Estimated by a model fitted to DFT

I41/amd Sn(110) on P-3m1 CaZn2As2(10-11) | ML-predicted r²SCAN+rVV10 (remark: this method failed a lab check: work of separation) | ideal work of separation: 0.6 J/m^2
R-3c TeO3(0001) on Fm-3m Rb2Se(111) | ML-predicted r²SCAN+rVV10 | ideal work of separation: 0.8 J/m^2
Co2MnSn (110) [Fm-3m] on a Cu2CdSiTe4 (001) [I-42m] substrate | ML-predicted r²SCAN+rVV10 (remark: this method failed a lab check: work of separation) | ideal work of separation: 1.2 J/m^2
Cmcm TaB(111) on P-6m2 MoP(0001) | ML-predicted r²SCAN+rVV10 | ideal work of separation: 5.7 J/m^2
RuAl (110) [Pm-3m] on a LuPd (111) [Pm-3m] substrate | ML-predicted r²SCAN+rVV10 | ideal work of separation: 3.4 J/m^2
Au (111) [Fm-3m] on a Pa (101) [I4/mmm] substrate | ML-predicted r²SCAN+rVV10 | ideal work of separation: 3.5 J/m^2
Na (110) [Im-3m] on a Co2AlSi2 (11-20) [P-3m1] substrate | ML-predicted r²SCAN+rVV10 | ideal work of separation: 1.4 J/m^2
CaAgAs (10-10) [P-62m] on a SrGeTeO6 (11-22) [P312] substrate | ML-predicted r²SCAN+rVV10 | ideal work of separation: 1.6 J/m^2
Cu3Au(111) on VN(001) (rock salt structure) | ML-predicted r²SCAN+rVV10 (remark: this method has passed no lab check, and failed one on pairs that react) | ideal work of separation: 1.7 J/m^2
film of Re (0001) on WC-terminated W2C (110) | ML-predicted r²SCAN+rVV10 (remark: this method has passed no lab check, and failed one on pairs that react) | ideal work of separation: 5 J/m^2
KNdS2 (10-11) [R-3m] on a GaSe (0001) [P6_3/mmc] substrate | ML-predicted r²SCAN+rVV10 | ideal work of separation: 0.2 J/m^2
ErMg (100) [Pm-3m] on a TiSi2 (001) [Cmcm] substrate | ML-predicted r²SCAN+rVV10 | ideal work of separation: 2.8 J/m^2
CuInS2 (101) [I-42d] on a BeTe (110) [F-43m] substrate | ML-predicted r²SCAN+rVV10 | ideal work of separation: 0.5 J/m^2
BaS3 (001) [P-42_1m] on a CaPtO3 (001) [Cmcm] substrate | ML-predicted r²SCAN+rVV10 | ideal work of separation: 0.8 J/m^2
Pt (100) [Fm-3m] on a TaN (11-20) [P-62m] substrate | ML-predicted r²SCAN+rVV10 | ideal work of separation: 2.7 J/m^2
LaZn (110) [Pm-3m] on a HgCdTe2 (100) [P-4m2] [zincblende (110)] substrate | ML-predicted r²SCAN+rVV10 (remark: this method failed a lab check: work of separation) | ideal work of separation: 1.7 J/m^2